ML-DFT-r2SCAN predicts that ZnTc2O8 (zinc pertechnetate) (space group C2/m, no. 12) has a m*_DOS,h of 6.2 m₀. ML-r2SCAN+rVV10 gives K2Li2TiSe4 (potassium lithium titanium selenide) (space group C222, no. 21) a m*_DOS,h of 1.31 m₀.